Estimated by a model fitted to DFT

1. α-Al2O3, fluorine replacing an oxygen atom paired with a cobalt atom at an interstitial site: ML-estimated HSE06 binding energy (positive if they attract) (between neutral defects) 2.2 eV
2. bixbyite In2O3 (space group Ia-3), K interstitial as a nearest neighbour of a vacancy left by a missing O atom: ML-predicted HSE06 Fermi-level-dependent binding energy at mid-gap -0.59 eV
3. monoclinic HfO2, complex of P occupying one Hf site and the As_Hf substitutional defect at nearest-neighbour separation: ML-predicted HSE06 binding energy in the neutral charge state 2.03 eV
4. β-Ga2O3, F_i-Na_i pair: surrogate HSE06 (remark: shallow levels aren't counted) transition level below conduction band (+1/0) 3.28 eV
5. TiO2, F_i with charge +1, rutile: ML-predicted r2SCAN activation energy for migration 1.53 eV
6. InP (space group F-43m), Cr migration by the interstitial mechanism, zinc-blende, charge +2: ML-predicted r2SCAN energy barrier for diffusion (excluding formation) 0.97 eV
7. α-quartz SiO2, nearest-neighbor pair of an extra, interstitial copper atom and interstitial copper: ML-HSE06 binding energy, neutral complex from neutral partners 3.8 eV
8. HfZrO4 (space group Pc), substitutional Ba on the Hf site directly beside Sc substituting for Hf, an ordered alloy: ML-predicted HSE06 binding energy for all-neutral constituents 0.79 eV
9. wurtzite GaN, substitutional Mn on the Ga site and one S atom in place of a host N atom on neighbouring sites: estimated HSE06 (remark: shallow levels aren't counted) thermodynamic charge transition level (+1/0) from the valence band 1.22 eV
10. 3C-SiC (space group F-43m), Cl on the C sublattice adjacent to substitutional N on the C site: surrogate HSE06 (remark: shallow levels aren't counted) (+2/+1) level measured from the valence band maximum 1.95 eV
11. bixbyite Y2O3, La at a site normally held by Y and a single O interstitial side by side: surrogate HSE06 (remark: shallow levels aren't counted) 0/-2 level, VBM-referenced 2.05 eV
12. zinc-blende GaAs (space group F-43m), Sc_Ga-Se_As complex: ML-estimated HSE06 binding energy (positive if they attract) (between neutral defects) 0.18 eV
13. ZnTe (space group F-43m), +2 state of Ge in interstitial configuration, zinc-blende: ML-estimated HSE06 long-range migration barrier 0.96 eV
14. wurtzite ZnO, Ca occupying one Zn site as a nearest neighbour of substitutional Li on the Zn site: surrogate HSE06 binding energy (positive if they attract) (between neutral defects) 0.18 eV
15. wurtzite AlN (space group P63mc), Fe occupying one Al site and Ta on the Al sublattice side by side: ML-HSE06 (remark: shallow levels aren't counted) position of the +2/+1 level above the VBM 2 eV
16. In0.5Ga0.5As, with In and Ga in alternate (001) planes (the real alloy is mostly random), nearest-neighbour pair of a vacant Ga site and one Ti atom in place of a host Ga atom: estimated HSE06 charge-neutral pair binding energy 1.06 eV